Estimates, from a fitted model

Columns: ML-estimated band gap [eV]; ML-estimated energy of formation [eV per atom]; ML-estimated Young's modulus [GPa]
Bi₃AgGeS₇: 1.3, -0.33, 51
NdBiSTeO: 0.42, -1.69, 68
Ba0.3Sr1.7ZnWO6: 3.6, -2.72, 150
Mg₀.₉₄Be₀.₀₆Te: 3.5, -1.03, 36
Gd₃BN₂O₃: 3.1, -2.80, 170
ScBe2SbO6 (P21/c): 4.4, -2.81, 280
CsBiTe₂: 0.54, -0.63, 37
La₄O₂.₄Te₁.₆SeS₂: 1.5, -2.70, 74